Predictions of a model fitted to DFT for known or invented materials.

crystal & symmetry & case & theory & remark & ε(+1/0) − E$_{v}$ [eV] \\
\hline
Lu$_{2}$WO$_{6}$ & P2/c, No. 13 & H interstitial (H$_{\mathrm{i}}$) & ML-r2SCAN with HSE06 band edges & further charges may be stable & 3.75 \\
Sr2AlSbTe5 & P-1 & Ti on Al's site & ML-HSE06 & further charges may be stable & 0.38 \\
CuGePS & R3m & Mg on Cu's site & ML-r2SCAN with HSE06 band edges & further charges may be stable & 0.57 \\
La2SnS5 & Pbam & Bi on Sn's site & ML-r2SCAN with HSE06 band edges & further charges may be stable & 0.28 \\
V$_{4}$Zn$_{2}$HAu$_{3}$O$_{14}$ & Pnma, No. 62 & H on the vanadium site (H$_{\mathrm{V}}$) & ML-HSE06 & further charges may be stable & 0.55 \\
Lu$_{2}$Si$_{2}$O$_{7}$ & C2/m, No. 12 & Zr incorporated on the Lu sublattice (Zr$_{\mathrm{Lu}}$) & ML-HSE06 & further charges may be stable & 5.34 \\
AuIrS$_{2}$ & C2/c, No. 15 & Au self-interstitial (Au$_{\mathrm{i}}$) & ML-HSE06 & further charges may be stable & 1.31 \\
Ba$_{2}$Sn$_{2}$AsP$_{3}$ & Fmm2, No. 42 & Zr incorporated on the Ba sublattice (Zr$_{\mathrm{Ba}}$) & ML-r2SCAN with HSE06 band edges & further charges may be stable & 0.93 \\
Ca$_{2}$ZnN$_{2}$ & I4/mmm, No. 139 & C incorporated on the N sublattice (C$_{\mathrm{N}}$) & ML-HSE06 & further charges may be stable & 0.36 \\
AgTaS$_{3}$ & Cc, No. 9 & S vacancy defect (Vac$_{\mathrm{S}}$) & ML-r2SCAN+rVV10 with HSE06 band edges & further charges may be stable & 0.71 \\
Ag$_{7}$NbSe$_{6}$ & Pc, No. 7 & Sr incorporated on the Ag sublattice (Sr$_{\mathrm{Ag}}$) & ML-HSE06 & further charges may be stable & 1.20 \\
Nd$_{5}$Si$_{2}$O$_{8}$(TeO$_{3}$)$_{3}$F & P$\bar{1}$, No. 2 & O on the F site (O$_{\mathrm{F}}$) & ML-HSE06 & further charges may be stable; 4f levels left out & 0.51 \\
MgAu$_{4}$O$_{7}$ & Pmn2$_{1}$, No. 31 & vanadium incorporated on the Mg sublattice & ML-r2SCAN with HSE06 band edges & further charges may be stable & 1.84 \\
Sr$_{3}$SnTe$_{4}$ & R$\bar{3}$m, No. 166 & Si incorporated on the Sr sublattice (Si$_{\mathrm{Sr}}$) & ML-DD-RSH-CAM & further charges may be stable & 0.49 \\
BeS & Pmmn, No. 59 & S on the Be site (S$_{\mathrm{Be}}$) & ML-DD-RSH-CAM & further charges may be stable & 1.25 \\
BeSiSe3 & C2/c & P on Si's site & ML-HSE06 & further charges may be stable & 1.14 \\